Sn2O4Se (P2/m); ML-r²SCAN+rVV10; shear modulus μ: 34.4 GPa
intermetallic LaCo2Ni3 (Pmma); ML-r²SCAN; predicted electronic band gap: 0.00 eV
Mg3In2Se6 (R3); ML-HSE06; optical dielectric constant: 5.15
InSeF (101) surface (P2/m), from the bulk band edges; ML-r²SCAN; IP: 6.57 eV
In4Mo6Mg2Sc3C6 (P-3c1); ML-r²SCAN; predicted electronic band gap: 0.00 eV
interface of In0.75Ga0.25As0.1875P0.8125 with Hg0.25Cd0.75S0.375Se0.625 on InP(110); ML-HSE06 + spin-orbit coupling (remark: this method failed a lab check); band offset VBM(In0.75Ga0.25As0.1875P0.8125) − VBM(Hg0.25Cd0.75S0.375Se0.625): 0.36 eV
H20Zn3B6 (Fm-3m); ML-r²SCAN; bulk modulus: 18.4 GPa
zirconium telluride (Zr2Te) (P-62m), (10-10) slab; ML-r²SCAN; surface energy σ: 0.88 J m⁻²
rubidium zirconium arsenide (RbZrAs) (R-3m), (0001) slab; ML-r²SCAN+rVV10; surface energy σ: 0.17 J m⁻²
film of cubic YN(100) on C54 RuAl2(111); ML-r²SCAN+rVV10 with HSE06 band edges; band offset VBM(YN) − VBM(RuAl2): -1.61 eV
Zn0.5Cd0.5Se/InP on InP(001); ML-HSE06 + spin-orbit coupling (remark: this method failed a lab check); band offset VBM(Zn0.5Cd0.5Se) − VBM(InP): -0.36 eV
Si (Fd-3m), Ag_{Si}; ML-r²SCAN with HSE06 band edges (remark: further charges may be stable); transition level ε(0/-1) measured from the VBM: 0.61 eV